Approximate values: calculated results with some random noise added.

Property: E(d = 3.23 Å) − E(nearest pair) for q = +1 (lowest found); system: the complex formed by arsenic incorporated on the nitrogen sublattice and silicon incorporated on the gallium sublattice in GaN; approximate r²SCAN value: 0.14 eV.
The value we adopt for the approximate r²SCAN E(d = 5.67 Å) − E(nearest pair) for q = -1 (lowest found) of the complex formed by beryllium incorporated on the gallium sublattice and indium incorporated on the gallium sublattice in GaAs is 0.16 eV.
With approximate r²SCAN, the E(d = 4.7 Å) − E(nearest pair) for q = 0 (lowest found) for Mg on Ga's site next to Se on As's site in zinc-blende GaAs (F-43m) is about 0.45 eV.
The approximate r²SCAN E(d = 4.52 Å) − E(nearest pair) for q = 0 (lowest found) for Mg on Hf's site next to a vacancy of O in monoclinic HfO2 (P21/c) is 0.9 eV.
As for the complex formed by lithium incorporated on the magnesium sublattice and nitrogen incorporated on the oxygen sublattice in MgO, the E(d = 4.7 Å) − E(nearest pair) for q = -2 (lowest found) with approximate r²SCAN comes out at about -0.7 eV.
We report the approximate r²SCAN E(d = 4.76 Å) − E(nearest pair) for q = -2 (lowest found) for the complex formed by indium incorporated on the tin sublattice and indium incorporated on the tin sublattice in tetragonal rutile SnO<sub>2</sub> as -0.3 eV.
Approximate r²SCAN | the complex formed by lithium incorporated on the gallium sublattice and oxygen incorporated on the nitrogen sublattice in GaN | E(d = 3.73 Å) − E(nearest pair) for q = -1 (lowest found) | 0.98 eV
Note that the approximate r²SCAN E(d = 4.56 Å) − E(nearest pair) for q = -2 (lowest found) for Li on Zn's site next to Li on Zn's site in wurtzite ZnO (P63mc) is about -0.4 eV.
[approximate r²SCAN] The E(d = 4.71 Å) − E(nearest pair) for q = -2 (lowest found) for the complex formed by substitutional boron and substitutional indium in Ge is 0.2 eV.
The predicted E(d = 4.71 Å) − E(nearest pair) for q = 0 (lowest found) for the complex formed by substitutional silicon and substitutional tin in Ge, using approximate r²SCAN, is -0.26 eV.
Note on the complex formed by carbon incorporated on the nitrogen sublattice and zinc incorporated on the gallium sublattice in GaN: E(d = 4.54 Å) − E(nearest pair) for q = -2 (lowest found) with approximate r²SCAN is -0.2 eV.
If approximate r²SCAN is used for the complex formed by arsenic incorporated on the nitrogen sublattice and zinc incorporated on the gallium sublattice in GaN (remark: As_N–Zn_Ga can rearrange into a lower defect), the resulting E(d = 3.23 Å) − E(nearest pair) for q = -1 (lowest found) is about 0.11 eV.
Modelling the complex formed by zinc incorporated on the tin sublattice and an oxygen vacancy defect in cassiterite (SnO<sub>2</sub>) with approximate r²SCAN, one finds that the E(d = 3.61 Å) − E(nearest pair) for q = 0 (lowest found) is about 1.4 eV.
Estimated E(d = 5.68 Å) − E(nearest pair) for q = 0 (lowest found) for the complex formed by substitutional gallium and substitutional phosphorus in Ge (approximate r²SCAN): about 0.2 eV.
Within approximate r²SCAN, the E(d = 5.02 Å) − E(nearest pair) for q = -2 (lowest found) for Li on Zn's site next to N on O's site in InGaZnO4 (P2/m, an ordered alloy) comes to about -0.50 eV.
Q: What is the approximate r²SCAN E(d = 4.16 Å) − E(nearest pair) for q = -1 (lowest found) for the complex formed by nitrogen incorporated on the oxygen sublattice and titanium incorporated on the hafnium sublattice in o-HfO<sub>2</sub> (#29)? A: 0.10 eV.
This section concerns B on Al's site next to Si on Al's site in wurtzite AlN (P63mc), whose E(d = 4.37 Å) − E(nearest pair) for q = +1 (lowest found) in approximate r²SCAN is 0.04 eV.
Approximate r²SCAN | F on O's site next to In on Zn's site in wurtzite ZnO (P63mc) | E(d = 4.57 Å) − E(nearest pair) for q = +2 (lowest found) | about -0.6 eV
